Learned estimates of DFT results for materials that may not exist (not first-principles results)

Crystal	Space group	Case	Theory	Remark	Result
AlSb/In<sub>0.3125</sub>Ga<sub>0.6875</sub>As<sub>0.1875</sub>Sb<sub>0.8125</sub> heterostructure, strained to InAs (001)	-	-	ML-HSE06 + spin-orbit coupling	this method failed a lab check	conduction-band edge of In<sub>0.3125</sub>Ga<sub>0.6875</sub>As<sub>0.1875</sub>Sb<sub>0.8125</sub> above that of AlSb -0.71 eV
GaLuSb	No. 216	-	ML-HSE	-	estimated E<sub>gap</sub> 0.00 eV
NiV<sub>2</sub>B	No. 194	-	ML-r²SCAN	-	resistivity ρ at 300 K 50 uOhm cm
FeRbCs<sub>2</sub>F<sub>6</sub>	No. 225	(111) face	ML-r²SCAN	-	VBM depth below vacuum 4.58 eV
Bi7InS12	Pm	-	ML-r2SCAN+rVV10	-	estimated E<sub>gap</sub> 1.28 eV
Ta<sub>2</sub>Sr<sub>2</sub>O<sub>7</sub>	No. 63	(010) face	ML-r²SCAN	-	VBM depth below vacuum 7.00 eV
PtW on an a-HfO<sub>2</sub> substrate	-	-	ML-r²SCAN	a learned potential made the glass	unrelaxed W<sub>sep</sub> 2.36 J m-2
N-terminated TaN (11−21) (ε-TaN structure)/NiAl (110) interface	-	-	ML-r2SCAN+rVV10	this method failed a lab check	separation work 2.54 J m-2
La<sub>2</sub>MgSi<sub>2</sub>O<sub>7</sub>F<sub>2</sub>	No. 2	O on the F site	ML-HSE	further charges may be stable	(−/0) charge transition level above the VBM 1.55 eV
amorphous SiO<sub>2</sub>/HfO<sub>2</sub> with a mixed-oxide dipole layer (75% Nb, 25% B)	-	-	ML-r²SCAN	a learned potential made the glass; this method failed a lab check; the HfO2 is largely crystalline	threshold voltage shift ΔV<sub>th</sub> -0.222 V
glassy Ga<sub>0.89</sub>Sn<sub>0.08</sub>Hf<sub>0.03</sub>O<sub>x</sub>	-	-	ML-r²SCAN	a learned potential made the glass	static dielectric constant 11.8
glassy W<sub>0.72</sub>Mo<sub>0.24</sub>N<sub>0.04</sub>	-	-	ML-r²SCAN	a learned potential made the glass; the modulus is about 15% above a fully relaxed glass's	Young modulus 219 GPa